Estimates for ideal, clean interfaces

Crystal; Functional; Remark; Result
MgBr2(0001) [P-3m1] covered by In(101) [I4/mmm]; ML-predicted r2SCAN+rVV10; this method failed a lab check: work of separation; work of interfacial separation 0.22 J/m²
P63/mmc Tc(0001) on Fm-3m Rh2P(111); ML-predicted r2SCAN+rVV10; -; work of interfacial separation 3.36 J/m²
Ca2ZnN2(110) [I4/mmm] covered by Zr(10-10) [P6_3/mmc]; ML-predicted r2SCAN+rVV10; this method failed a lab check: work of separation; work of interfacial separation 2.49 J/m²
Cu(111)/Al-terminated V2AlC(0001); ML-predicted r2SCAN+rVV10; this method has passed no lab check, and failed one on pairs that react; work of separation (WoS) 3.46 J/m²
MoO3(100) [Pnma] covered by NiSi2(110) [Fm-3m]; ML-predicted r2SCAN+rVV10; this method failed a lab check: work of separation; work of interfacial separation 1.48 J/m²
LaCuOS(001) [P4/nmm] covered by ZrSiS(001) [P4/nmm]; ML-predicted r2SCAN+rVV10; this method failed a lab check: work of separation; work of interfacial separation 0.9 J/m²
Pm-3n Nb3Pt(110) on I4/mcm Ir3Si(110); ML-predicted r2SCAN+rVV10; -; work of interfacial separation 6.15 J/m²
Nb5Se4(100) [I4/m] covered by NdTe(100) [Fm-3m]; ML-predicted r2SCAN+rVV10; -; work of interfacial separation 0.54 J/m²
Nd2O2S(0001) [P-3m1] covered by Cu2O(111) [Pn-3m]; ML-predicted r2SCAN+rVV10; -; work of interfacial separation 1.31 J/m²
YNi2(111) [Fd-3m] covered by Pt2B(0001) [P6_3/mmc]; ML-predicted r2SCAN+rVV10; -; work of interfacial separation 3.96 J/m²
BiOCl(001) [P4/nmm] covered by PrHg(100) [Pm-3m]; ML-predicted r2SCAN+rVV10; this method failed a lab check: work of separation; work of interfacial separation 1.4 J/m²
NdAlO3(11-20) [R-3c] covered by Nb3Sn(110) [Pm-3n]; ML-predicted r2SCAN+rVV10; this method failed a lab check: work of separation; work of interfacial separation 2.37 J/m²
KMgH3(110) [Pm-3m] covered by Gd3BiO3(100) [C2/m]; ML-predicted r2SCAN+rVV10; -; work of interfacial separation 1.22 J/m²
Pnma Ni2Si(100) on C2/c ZrMo2O8(20-1); ML-predicted r2SCAN+rVV10; this method failed a lab check: work of separation; work of interfacial separation 1.64 J/m²
CeO2(110) [Fm-3m] covered by RbDyO2(10-14) [R-3m]; ML-predicted r2SCAN+rVV10; -; work of interfacial separation 1.34 J/m²
Mo(110) [Im-3m] covered by NiB(111) [Cmcm]; ML-predicted r2SCAN+rVV10; -; work of interfacial separation 4.9 J/m²